Values estimated by a neural network for real and hypothetical materials (not calculations).

formula	space group	case	functional	result
tetragonal ZnNiIn2	P4/mmm, No. 123	-	ML-DFT-r2SCAN	interband ε2 at 0.75 eV 43.6
orthorhombic AlYBeO4	Pnma, No. 62	-	ML-DFT-HSE06	predicted Eg^dir 6.71 eV
Ru2GaAs	P4/mmm	-	ML-DFT-r2SCAN	universal anisotropic index 1.37
monoclinic CaCu2Cs2Br6	C2/m, No. 12	-	ML-r2SCAN+rVV10	electron DOS mass mde 0.37 mₑ
Ra2ZnSc(BO3)3	P-1	at 300 K	ML-DFT-r2SCAN	CV 2.10 MJ/(m³ K)
orthorhombic NiCu6Zn4Al2Ca18	Immm, No. 71	-	ML-DFT-r2SCAN	maximum Drude plasma frequency 2.51 eV
monoclinic niobium ditelluride (20-1) on top of monoclinic titanium monoxide (201)	-	-	ML-r2SCAN+rVV10	Φ(NbTe2) − Φ(TiO) 2.09 eV
orthorhombic MgB2S4	Imma, No. 74	(101) face, from the bulk band edges	ML-DFT-HSE06	electron affinity (EA) 3.91 eV